Estimated by a model fitted to DFT

With estimated r2SCAN+rVV10, we obtain for a nickel germanide (001)/iron monostannide (20-21) junction a work of separation of 2.07 J/m².